At the ML model of the study of adsorption in HSE06 (starting from r²SCAN's structures) level, GdSbO4 (0 1 2) (P21/c) shows a hydrogen adsorption energy calculated with the HSE06 hybrid functional of -1.11 eV.

At the ML-DFT-r2SCAN level, KBi3Te3 (P63/m) shows an average electron effective mass of 0.210 m0.

According to ML-r²SCAN+rVV10, Ba2NaMo6O12 (0001) (R-3m) has a surface energy σ of 1.08 J/m2.

At the ML-r²SCAN+rVV10 level, InSmS3 (0 0 1) (Pnma) (remark: 4f levels left out) shows an IP of 6.54 eV.

According to ML-DFT-r2SCAN, MnScCr2Te6 (P-31m) has a plasma frequency of 1.95 eV.

At the ML-r²SCAN with HSE06 band edges level, H incorporated on the Te sublattice in TeSeO4 (Cc) (growth conditions most conducive to defect formation) (remark: further charges may be stable) shows a formation energy ΔE_f with the Fermi level at the center of the bandgap of 1.16 eV.

According to ML-DFT-HSE06, lanthanum arsenate (P6222) has an electronic part of the relative permittivity (ε_el) of 2.94.

At the ML-DFT-r2SCAN level, Ge0.47S0.28Se0.25 glass (remark: a learned potential made the glass) shows a dielectric constant κ (static) of 17.4.